Estimated by a model fitted to DFT

Compound & Theory & Work of separation per unit area [J/m²] \\
\hline
Pm-3n Nb3Ge(110)/P63/mmc V2AlC(0001) junction & estimated r²SCAN+rVV10 & 4.44 \\